Learned estimates of DFT results for possibly hypothetical materials (not calculations)

rubidium iodide (#225) / ML-r2SCAN and r2SCAN+rVV10 / static dielectric constant 4.7
Zn₁₄Gd₂SiGe₅O₂₉ (#2) / ML-r2SCAN / mean lattice thermal conductivity with one isotope of each element at 300 K by the Boltzmann equation in r2SCAN 3.0 W/(m K)
amorphous As17Sb5Se63Te15 / ML-HSE06 (remark: a learned potential made the glass) / predicted gap without tail states 1.7 eV
a-SiO₂/a-HfO₂ (oxide layer: 50% La + 50% Mo) / ML-r2SCAN (remark: a learned potential made the glass; this method failed a lab check; the HfO2 is largely crystalline) / threshold shift -0.44 V